Machine-learning estimates, not calculations

Formula; Case; Theory; Remark; Transition level ε(2-/4-) measured down from the CBM [eV]
monoclinic HfO2; defect pair of substitutional sodium on the hafnium site and substitutional sodium on the hafnium site; ML-estimated HSE06; shallow levels aren't counted; 3.7